Estimates for ideal, clean interfaces

Compound, Theory, Ideal work of separation [J/m²]
ruthenium dioxide (110) covered by lanthanum monoselenide (100), estimated r²SCAN+rVV10, 3.44